Approximate values: calculated results with some random noise added.

Approximate HSE06 + SOC puts the hole barrier from the first layer into the second for AlAs/Al0.3125Ga0.6875As on GaAs(001) at -0.41 eV.
What does approximate DFT-r2SCAN give for the binding energy (positive if they attract) (Sr_Hf(-2) + Sr_Hf(-2) → Sr_Hf–Sr_Hf(-4)) of Sr at the Hf position neighboring Sr at the Hf position (Sr_Hf–Sr_Hf) in monoclinic HfO2? about -0.8 eV.
For the Ge/Si0.25Ge0.75(001) heterojunction with an interfacial Ge or Si atom replaced by B (impurity sheet density 1.59×10¹⁴ cm⁻²) (remark: the alloy is an ordered stand-in), the segregation energy (from the interior of Si0.25Ge0.75) at the approximate DFT-r2SCAN level of theory is -0.06 eV.
Question: For Mg at the Hf position neighboring the O vacancy (Mg_Hf–V_O) in ferroelectric orthorhombic HfO2, what is the metastable transition level below conduction band (-2/-3) in approximate DFT-HSE06? Answer: 0.1 eV.
The approximate r²SCAN+rVV10 with HSE06 band edges electron barrier for the VTe2–TiS3 monolayer interface (remark: this method failed a lab check: a barrier's change between two contacts, against spectra) is about 0.56 eV.
Evaluating the hole barrier for I4/mmm TiH2(101) on Cmce Ba2PdF6(111) (remark: this method failed a lab check: a barrier's change between two metals on one substrate) with approximate r²SCAN+rVV10 with HSE06 band edges gives about 2.5 eV.
With the approximate HSE06 + SOC functional, the electron barrier from the first layer into the second for GaN/AlN on AlN(0001) works out to 1.41 eV.
Going by approximate DFT-HSE06, the migration barrier (along [0 0 1]) for H migration by the interstitial mechanism in SiO2 (P3221, α-quartz, charge -1) should be about 0.6 eV.
We consider F on O's site next to N on O's site in rhombohedral LaAlO3 (R-3c), for which the approximate PBE0 transition level above valence band (+1/0) is 2.1 eV.
For the SiC(110) [F-43m]/orthorhombic InOF(101) heterojunction, approximate r²SCAN+rVV10 with HSE06 band edges gives the conduction offset (film less substrate) as 0.4 eV.
The hole barrier from the first layer into the second for Zn0.625Cd0.375Se/CdS, (001) orientation, at the in-plane lattice constant of InP, according to approximate HSE06 + SOC, is about 0.45 eV.
Note that the approximate DFT-HSE06 binding energy (positive if they attract) (between neutral defects) for the Ti vacancy neighboring a H interstitial defect (V_Ti–H_i) in rutile (O2Ti) (remark: sensitive to the host's soft mode; the host may rearrange around v_Ti–H_i(0); the host may rearrange around v_Ti(0)) is 2.51 eV.
Modelling V_O-mediated S_O diffusion in Al2O3 (aluminum oxide) (C2/m, θ-phase, neutral charge state) (remark: At the highest saddle the closed shell isn't the lowest electronic state) with approximate DFT-r2SCAN, one finds that the upper bound on the migration barrier (within the (1 0 0) plane) is 5.64 eV.
The approximate DFT-r2SCAN result for the unrelaxed work of separation of largely disordered Al on amorphous HfO2 with 7 O/nm² between them (remark: a learned potential made the glass) is 3.06 J/m².
Question: For rhombohedral RbSmSe2(10-14) on tetragonal InGaAs2(100) [zincblende (110)], what is the work of separation in approximate r²SCAN+rVV10? Answer: about 0.46 J/m².
Estimated segregation energy at the deepest site for H in Al at 800 K (approximate DFT-r2SCAN): about -0.22 eV.
Approximate DFT-HSE06 predicts the transition level below conduction band (+3/+2) for Mo at the In position neighboring a H interstitial defect (Mo_In–H_i) in bixbyite In2O3 to be about 0.44 eV.
